Surrogate-model predictions

## polar orthorhombic HfO2, Pd hopping between interstitial positions, q = +4
estimated hybrid DFT (HSE06) results
migration barrier: 3.3 eV